ML-r²SCAN with HSE06 band edges gives a GdSi2/CdTe(110) Schottky contact (remark: this method failed a lab check; 4f levels left out) an n-type barrier height of 0.12 eV.
ML-HSE06 + spin-orbit coupling predicts that the In0.0625Al0.1875Ga0.75Sb/InGaSb (In content 6.25%) interface, strained to GaSb (001) (remark: this method failed a lab check) has a valence band offset of In0.0625Al0.1875Ga0.75Sb with respect to In0.0625Ga0.9375Sb of -0.08 eV.
ML-r²SCAN with HSE06 band edges gives a Sb_Se center in FeMo2Se4 (space group P-1) (growth conditions giving the lowest defect formation energy) (remark: further charges may be stable) a formation energy (E_F = E_g/2) of 0.98 eV.
ML-r²SCAN with HSE06 band edges predicts that a Ni2In3/InP(100) Schottky contact (remark: this method failed a lab check) has an n-type barrier height of 0.39 eV.